Estimated by a model fitted to DFT

compound, symmetry, case, method, remark, result
4H-SiC, P63mc, vacancy of Si next to interstitial Ni, ML-HSE06, -, binding energy (positive if they attract) (between neutral defects) 3.08 eV
HfO2, Pca21, complex of Cd in place of one Hf atom and Si replacing a Hf atom, ML-HSE06, shallow levels aren't counted, +2/+1 thermodynamic level (from VBM) 0.32 eV
alpha-quartz SiO2, -, single B atom replacing Si adjacent to As substituting for Si, ML-HSE06, shallow levels aren't counted, thermodynamic charge transition level (0/-2) from the valence band 5.4 eV
Si-I, -, Cr_i-N_i pair, estimated HSE06, -, binding energy associated with Cr_i(+1) + N_i(-1) → Cr_i–N_i(0) 1.89 eV
Al2O3, -, "interstitially diffusing Nb with charge +4, θ-phase", ML-r2SCAN, -, migration barrier 1.65 eV
wurtzite AlN, -, Ag on Al's site next to S on N's site, surrogate HSE06, -, "complex binding energy, Ag_Al(0) + S_N(+1) → Ag_Al–S_N(+1) 0.71 eV"